Q: What does ML-r²SCAN+rVV10 give for CuBeGaSe$_3$ [Cm, #8]?
A: The mean lattice thermal conductivity with one isotope of each element at 300 K by the Boltzmann equation in r2SCAN is 12 W/(m K).

Task: estimate the ML-r²SCAN result for Sr$_2$PoO$_4$ [Cmmm, #65] (temperature: 300).
Answer: mean lattice thermal conductivity with one isotope of each element at 300 K by the Boltzmann equation in r2SCAN 5 W/(m K)

Task: estimate the ML-r²SCAN+rVV10 result for PbTe$_2$ [Pbca, #61] (temperature: 300).
Answer: mean lattice thermal conductivity with one isotope of each element at 300 K by the Boltzmann equation in r2SCAN 0.4 W/(m K)

Q: What does ML-r²SCAN+rVV10 give for KNa$_3$Zr$_2$Se$_6$ [C2/m, #12]?
A: The mean lattice thermal conductivity with one isotope of each element at 300 K by the Boltzmann equation in r2SCAN is 1.7 W/(m K).

Q: What does ML-r²SCAN+rVV10 give for zinc indium telluride [I-4, #82]?
A: The mean lattice thermal conductivity with one isotope of each element at 300 K by the Boltzmann equation in r2SCAN is 4 W/(m K).

Task: estimate the ML-r²SCAN+rVV10 result for In4SnSe7 [Pmn21] (temperature: 300).
Answer: mean lattice thermal conductivity with one isotope of each element at 300 K by the Boltzmann equation in r2SCAN 0.7 W/(m K)

Task: estimate the ML-r²SCAN+U result for Ca$_2$V$_3$O$_8$ [P6$_3$, #173] (at a temperature of 300 K).
Answer: isotopically pure lattice thermal conductivity 2.9 W/(m K)

Q: What does ML-r²SCAN+rVV10 give for AgAl2PS2 [I-4m2]?
A: The mean lattice thermal conductivity with one isotope of each element at 300 K by the Boltzmann equation in r2SCAN is 2.8 W/(m K).

Task: estimate the ML-r²SCAN+U result for CoAlTeO6 [C2/c] (at 300 K).
Answer: isotopically pure lattice thermal conductivity 11 W/(m K)

Task: estimate the ML-r²SCAN result for TiAuIn [F-43m, #216] (at a temperature of 300 K).
Answer: isotopically pure lattice thermal conductivity 13 W/(m K)

Task: estimate the ML-r²SCAN result for Cs$_2$MnS$_2$ [Ibam, #72].
Answer: mean lattice thermal conductivity with one isotope of each element at 300 K by the Boltzmann equation in r2SCAN 1.0 W/(m K)

Q: What does ML-r²SCAN+U give for TiV$_3$O$_6$ [R3, #146] (at a temperature of 300 K)?
A: The isotopically pure lattice thermal conductivity is 15 W/(m K).

Task: estimate the ML-r²SCAN result for Ag$_2$ZnGeTe$_4$ [I-4, #82] (at a temperature of 300 K).
Answer: isotopically pure lattice thermal conductivity 1.3 W/(m K)

Task: estimate the ML-r²SCAN+rVV10 result for KNa4GeAu3S10 [Fdd2] (at 300 K).
Answer: isotopically pure lattice thermal conductivity 0.4 W/(m K)

Task: estimate the ML-r²SCAN result for Cs$_4$Cd$_3$Sb$_9$As [P2$_1$, #4] (temperature: 300).
Answer: mean lattice thermal conductivity with one isotope of each element at 300 K by the Boltzmann equation in r2SCAN 0.4 W/(m K)

Q: What does ML-r²SCAN+rVV10 give for CaYCuS$_3$ [Cmcm, #63]?
A: The mean lattice thermal conductivity with one isotope of each element at 300 K by the Boltzmann equation in r2SCAN is 2.5 W/(m K).